Surrogate-model predictions:

compound & space group & theory & g(E$_F$) [per eV per atom] \\
\hline
CoNi$_2$Be$_3$ & P6$_3$/mmc, #194 & ML-r²SCAN & 0.347 \\